# Neural-network predictions for materials that may not exist

At the ML-HSE06+SOC level, the In0.0625Al0.75Ga0.1875As/Al0.875In0.125N heterojunction, strained to In0.1875Ga0.8125N (0001) (remark: this method failed a lab check) shows a VBO (In0.0625Al0.75Ga0.1875As − In0.125Al0.875N) of 1.03 eV.
According to ML-HSE06+SOC, the Ga0.8125Al0.1875As/Ga0.8125In0.1875As heterojunction, strained to InAs (110) (remark: this method failed a lab check) has a VBO (Al0.1875Ga0.8125As − In0.1875Ga0.8125As) of -0.05 eV.
According to ML-HSE06+SOC, In0.25Ga0.75As0.1875Sb0.8125/In0.6875Al0.3125As0.3125P0.6875 on InAs(001) (remark: this method failed a lab check) has a VBO (In0.25Ga0.75As0.1875Sb0.8125 − In0.6875Al0.3125As0.3125P0.6875) of 0.77 eV.
According to ML-HSE06+SOC, the Ga0.1875In0.8125As/Al0.5Ga0.5As0.75Sb0.25 heterojunction, strained to GaAs (001) (remark: this method failed a lab check) has a VBO (In0.8125Ga0.1875As − Al0.5Ga0.5As0.75Sb0.25) of 0.12 eV.
According to ML-HSE06+SOC, the Al0.6875In0.3125P/GaSb0.4375As0.5625 heterojunction, strained to GaAs (001) (remark: this method failed a lab check) has a VBO (In0.3125Al0.6875P − GaAs0.5625Sb0.4375) of -1.41 eV.
According to ML-HSE06+SOC, AlAs0.5P0.5/In0.5Al0.375Ga0.125P on GaAs(001) (remark: this method failed a lab check) has a VBO (AlAs0.5P0.5 − In0.5Al0.375Ga0.125P) of -0.03 eV.
According to ML-HSE06+SOC, In0.4375Ga0.5625As/InP on GaSb(110) (remark: this method failed a lab check) has a VBO (In0.4375Ga0.5625As − InP) of 0.42 eV.
At the ML-HSE06+SOC level, the CdTe0.9375S0.0625/Mg0.875Cd0.125Te heterojunction, strained to CdTe (001) (remark: this method failed a lab check) shows a VBO (CdS0.0625Te0.9375 − Cd0.125Mg0.875Te) of 0.55 eV.